formula & symmetry & theory & vib. free energy (50 K) [meV per atom] \\
\hline
BiMgO$_3$ & R3, rhombohedral & ML-r2SCAN meta-GGA & 58.6 \\
BiLuO$_3$ & R-3, rhombohedral & ML-r2SCAN meta-GGA & 48.8 \\